Surrogate-model predictions for known or invented materials

SrSc7Co2Si2Bi [I4/mmm]
functional: ML-r2SCAN
imaginary dielectric function ε2 (interband only) at 1.25 eV: 23

Ni2MnIrO8 [Cmmm]
functional: ML-r2SCAN
imaginary dielectric function ε2 (interband only) at 1.25 eV: 13